Machine-learning estimates (not simulated directly)

ML-r²SCAN run on KIn2PN4 (P3121) finished: shear modulus = 63 GPa